Estimated by a model fitted to DFT

| Compound | Functional | Remark | Interface separation energy [J m-2] |
|---|---|---|---|
| cubic ZnTe(110) covered by orthorhombic CaBr₂(110) | ML-estimated r2SCAN+rVV10 | - | 0.28 |
| face-centered cubic Ac(100) covered by hexagonal Hf₅Si₃(0001) | ML-estimated r2SCAN+rVV10 | - | 2.46 |
| hexagonal GdInO₃(101̄0) covered by orthorhombic perovskite BaTiO₃(100) | ML-estimated r2SCAN+rVV10 | - | 1.94 |
| SnSe(100) [Pnma] covered by orthorhombic NbB(001) | ML-estimated r2SCAN+rVV10 | this method failed a lab check: work of separation | 1.74 |
| Fd-3m ZrMo2(100) on I41md NbAs(001) | ML-estimated r2SCAN+rVV10 | - | 4.37 |
| orthorhombic K₂PtS₂(011) covered by hexagonal Ti(101̄1) | ML-estimated r2SCAN+rVV10 | this method failed a lab check: work of separation | 1.36 |
| C49 ZrSi₂(010) covered by hexagonal close-packed Os(101̄0) | ML-estimated r2SCAN+rVV10 | - | 4.83 |
| orthorhombic V₂C(110) covered by C49 ZrSi₂(001) | ML-estimated r2SCAN+rVV10 | - | 4.21 |
| Fm-3m HfC(100) on Pm-3m LaSn3(110) | ML-estimated r2SCAN+rVV10 | - | 1.57 |
| cubic KZnF₃(110) covered by hexagonal Hf₅Si₃(101̄0) | ML-estimated r2SCAN+rVV10 | this method failed a lab check: work of separation | 2.2 |
| cubic AlP(110) covered by hexagonal LaZn₅(0001) | ML-estimated r2SCAN+rVV10 | this method failed a lab check: work of separation | 1.48 |
| rhombohedral TlSbTe₂(112̄0) covered by monoclinic Pt₅Se₄(001) | ML-estimated r2SCAN+rVV10 | this method failed a lab check: work of separation | 0.8 |
| orthorhombic inverse perovskite Sr₃SiO(010) covered by cubic RbBr(100) | ML-estimated r2SCAN+rVV10 | - | 0.47 |
| face-centered cubic Ag(100) covered by cubic VH₂(110) | ML-estimated r2SCAN+rVV10 | - | 1.93 |
| cementite-type Cr₃C(011) covered by cubic MgPd(110) | ML-estimated r2SCAN+rVV10 | - | 3.54 |
| tetragonal Ta₄N₅(001) covered by NaCl-type TbTe(100) | ML-estimated r2SCAN+rVV10 | - | 1.3 |